Machine-learning estimates, not calculations

With ML-estimated HSE06, we obtain for vacancy-mediated Zn_C (V_C partner) [0] in 3C-SiC a hopping barrier for long-range diffusion of 5.89 eV.